Compound; Symmetry; Functional; Result
Cs₂LuAlIn₂Se₆; R3̄c, no. 167; ML-HSE06; ion-clamped dielectric constant 5.5
CaMgTl2O5; C2/m; ML-r²SCAN; ion-clamped dielectric constant 5.2
Sn3Ge(PO4)4; P21; ML-r²SCAN; ion-clamped dielectric constant 3.2
Bi₈O₃Te₉; Cmce, no. 64; ML-r²SCAN; electronic part of the relative permittivity at the r²SCAN level 19
BaSrCr2Pt2S2O16; Pm; ML-HSE06; ion-clamped dielectric constant 3.7
gallium sulfide Ga₇S₁₀; R32, no. 155; ML-r²SCAN; electronic part of the relative permittivity at the r²SCAN level 5.2
calcium gallium bismuth oxide CaGa₂Bi₂O₇; P4/mbm, no. 127; ML-HSE06; ion-clamped dielectric constant 4.3
GeSe₃; C222₁, no. 20; ML-r²SCAN and r²SCAN+rVV10; ion-clamped dielectric constant 6.7
BaCu₂GeTeS₃; P1, no. 1; ML-r²SCAN and r²SCAN+rVV10; ion-clamped dielectric constant 7.0
Ca2Pb3Br10; Pnma; ML-r²SCAN and r²SCAN+rVV10; ion-clamped dielectric constant 4.3
SrY2Se2S2; P2/m; ML-r²SCAN; electronic part of the relative permittivity at the r²SCAN level 5.4
KFe(SO₄)₂; P2₁/c, no. 14; ML-HSE06; ion-clamped dielectric constant 2.7
copper barium nickel fluoride CuBaNiF₆; C2/c, no. 15; ML-HSE06; ion-clamped dielectric constant 2.2
magnesium cobalt chromium oxide MgCoCr₄O₈; I4̄m2, no. 119; ML-HSE06; ion-clamped dielectric constant 4.3
GaSiO3; P-31m; ML-HSE06; ion-clamped dielectric constant 3.2
Ra₂InO₃Cl; P4/nmm, no. 129; ML-r²SCAN; ion-clamped dielectric constant 3.9
cesium lead chloride Cs₂PbCl₆; Fm3̄m, no. 225; ML-HSE06; ion-clamped dielectric constant 3.0
strontium vanadium fluoride SrV₂F₁₂; P4̄m2, no. 115; ML-HSE06; ion-clamped dielectric constant 2.2
lanthanum scandium nitride La₃ScN₄; R3̄m, no. 166; ML-HSE06; ion-clamped dielectric constant 9
K₄SrMgZnNiF₁₂; P2₁, no. 4; ML-r²SCAN; ion-clamped dielectric constant 2.2
WSbGeSe₂; Pca2₁, no. 29; ML-r²SCAN; electronic part of the relative permittivity at the r²SCAN level 15
Cs-Au-In compound Cs₈AuIn₁₀; Fm3̄m, no. 225; ML-r²SCAN; electronic part of the relative permittivity at the r²SCAN level 10
BeSn(AsO₄)₂; C2, no. 5; ML-r²SCAN; electronic part of the relative permittivity at the r²SCAN level 3.1
Cd₄CoHf₅Sn₅TaO₂₈; P1, no. 1; ML-r²SCAN; electronic part of the relative permittivity at the r²SCAN level 4.7
Sr2BiF7; P21/c; ML-HSE06; ion-clamped dielectric constant 2.5
NaHI₂; P2₁/m, no. 11; ML-r²SCANh; ion-clamped dielectric constant 3.1
cesium indium antimonide Cs₂InSb₂; Cmcm, no. 63; ML-r²SCAN; ion-clamped dielectric constant 7.6
strontium zinc telluride SrZn₄Te₅; I4̄, no. 82; ML-HSEsol; ion-clamped dielectric constant 6.8
Mg2Sc3Cr9Se2S18; P-3m1; ML-r²SCAN and r²SCAN+rVV10; ion-clamped dielectric constant 8
Li2Te; Fm-3m; ML-HSE06; ion-clamped dielectric constant 4.6
Na6ZrTiO7; I422; ML-r²SCAN; electronic part of the relative permittivity at the r²SCAN level 3.1
GdIn₄FeAg₂S₁₀; C2/m, no. 12; ML-HSE06; ion-clamped dielectric constant 7.7